Estimated by a model fitted to DFT

Formula; Symmetry; Case; Method; Result
baddeleyite-type HfO₂; -; pair made of a Be atom occupying a Hf lattice site and a N atom occupying an O lattice site; surrogate HSE06; pairing energy (energy cost of separating the pair) for Be_Hf⁰ + N_O²⁺ → (Be_Hf–N_O)²⁺ 4.38 eV
beta-Si₃N₄; P6₃/m; pair made of a Sn atom occupying a Si lattice site and a Li interstitial defect; ML-predicted HSE06; pairing energy (energy cost of separating the pair) for Sn_Si⁰ + Liᵢ¹⁺ → (Sn_Si–Liᵢ)¹⁺ 0.13 eV